# Approximate values from a learned model for known or invented materials

With ML-r2SCAN, we obtain for Ta3AuC (space group Pm-3m) a bulk modulus of 248 GPa.

Calculations on MgCoScSe4 (space group Imma) with ML-r2SCAN yield a bulk modulus of 69 GPa.

Calculations on Sc8PdZn2 (space group C2/m) with ML-r2SCAN+rVV10 yield a plasma frequency of 1.5 eV.

Calculations on the KBr(110)–Pd(001) interface with ML-r2SCAN+rVV10 (remark: this method failed a lab check) yield a work of separation of 0.7 J/m².

With ML-r2SCAN, we obtain for the (101) face of Y2Au (space group Pnma) a surface energy of 1.2 J/m².

With an ML model of a dielectric-dependent hybrid + SOC, we obtain for a β-Al0.75In0.5Ga0.75O3/β-AlGaO3 heterostructure, strained to β-Al0.75Ga1.25O3 (−201) (remark: this method failed a lab check) a hole barrier from the first layer into the second of 0.6 eV.

With ML-HSE06, we obtain for ScGaO3 (space group R-3) an electronic permittivity of 4.0.

Calculations on monolayer GaSe on NiSi2(110) with ML-r2SCAN+rVV10 yield a unrelaxed work of separation of 0.3 J/m².

Calculations on a neutral N vacancy in B5N4 (space group I4/m) (N-rich) with ML-r2SCAN yield a formation energy of 4.8 eV.

With an ML model of the study of adsorption in HSE06 (starting from r2SCAN's structures), we obtain for the (11-20) face of Pt3Tl2 (space group P63/mmc) an adsorption energy of N by HSE06 of 1.2 eV.

Calculations on a film of OsO2 on diamond(001) with ML-r2SCAN with HSE06 band edges (remark: this method failed a lab check) yield an electron barrier of 4.0 eV.

With an ML model of the study of adsorption in HSE06+D4 (starting from r2SCAN's structures), we obtain for the (201) face of SrPd3Ta2 (space group C2/m) an adsorption energy of OH by HSE06+D4 of -2.1 eV.